Predictions of a model fitted to DFT for known or invented materials (not simulated directly).

ML-DFT (r2SCAN) run on NbBi2Mo (C2/m) finished: elastic constant (C44) = 33.6 GPa
ML-DFT (r2SCAN) run on MgTa2O6 (P321) finished: widest phonon gap = 42 cm-1
ML-r2SCAN shifted to the HSE06 gap run on RaGd2F8 (C2/m) finished: direct absorption at 589 nm = 0.0 per μm
ML-DFT (r2SCAN) run on silver tantalum niobium selenide Ag₆TaNbSe₈ (I4̄), 300 K finished: isochoric heat capacity = 1.39 MJ/(m³ K)
ML-r2SCAN+rVV10 run on BaSrTe2 (P4/mmm) finished: minimum lattice thermal conductivity = 0.363 W/(m K)
ML-DFT (r2SCAN) run on Ba-Pt-Cu compound BaPt₃Cu₂ (P6/mmm) finished: estimated band gap with spin-orbit coupling = 0.00 eV
ML-r2SCAN+rVV10 run on calcium arsenide Ca₂As₃ (P2₁/c) finished: elastic constant (C44) = 33.2 GPa
ML-r2SCAN+rVV10 run on silver tantalum selenide Ag₂TaSe₄ (P4̄2m), (001) slab finished: tensile surface stress averaged over directions = 0.08 N/m
ML-DFT (r2SCAN) run on Ac-Sc-Cu-Pd compound AcScCu₅Pd₂ (C2/m) finished: daylight through a 10 nm film = 30.9 %
ML-DFT (r2SCAN) run on Sr-Hf-Ni-Al compound SrHfNi₂Al (P6̄m2) (remark: probably metallic, and in good metals electrons carry most of the heat) finished: minimum lattice thermal conductivity = 0.669 W/(m K)
ML-r2SCAN+rVV10 run on Mg-Rh-Bi-Ga compound Mg₂RhBiGa₂ (P2₁/m) finished: net magnetic moment = 0.000 μB/atom
ML-DFT (r2SCAN) run on Ca₆Cu₃Ni₈Sn₉Pd₄ (P1) finished: permittivity at 633 nm (ε2) = 13.4
ML-hybrid DFT (HSE06) run on lithium yttrium aluminum selenide LiY₆Al₃Se₁₄ (P2₁/m) finished: electronic polarisability = 85 Å³ per formula unit
ML-r2SCAN+rVV10 run on K₃Ba₆Ga₃Sb₄Se₂₀ (P1̄) finished: estimated least direct gap with spin-orbit coupling = 1.84 eV
ML-r2SCAN+rVV10 run on lanthanum gallium selenide LaGaSe₃ (C2/m) finished: volume = 26.3 Å³/atom
ML-r2SCAN+rVV10 run on C₇H₇MnN₇Au (Cc) finished: gap slope with pressure = -106 meV/GPa